crystal, symmetry, method, result
niobium tungsten germanide Nb4WGe3, #140, ML-r2SCAN, plasma frequency ωp 3.02 eV
TiTa4B10, Cmmm, ML-r2SCAN, plasma energy ħω_p (r2SCAN) 6.78 eV
Sr3In2Sn, Cmmm, ML-r2SCAN, plasma frequency ωp 4.52 eV
In2Ge3Bi2, #58, ML-r2SCAN+rVV10, plasma frequency ωp 3.17 eV
Pd3Cu2Au3 intermetallic, #71, ML-r2SCAN, plasma frequency ωp 5.80 eV
ScDyV, P4/nmm, ML-r2SCAN, plasma frequency ωp 2.19 eV
K2Na5Ac2NF2, P-1, ML-r2SCAN, plasma frequency ωp 2.78 eV
palladium iridium telluride Pd3IrTe4, #164, ML-r2SCAN, plasma frequency ωp 4.54 eV
BaMg2Cu2 intermetallic, #83, ML-r2SCAN, plasma frequency ωp 3.89 eV
La2PrGe4Pd4Au5, #115, ML-r2SCAN, plasma frequency ωp 3.81 eV
Cs7Au4Co intermetallic, #12, ML-r2SCAN, plasma frequency ωp 1.19 eV
Sc14TaCu2Pd12Ru5, #166, ML-r2SCAN, plasma frequency ωp 3.40 eV